Neural-network predictions for materials that may not exist (not simulated directly):

ML-r2SCAN gives Ba6VO8 (space group Fm-3m, no. 225) a hole effective mass mh* of 4.5 m_0. ML-r2SCAN gives YIr3P (space group I4mm, no. 107) an enthalpy of formation of -0.87 eV atom⁻¹.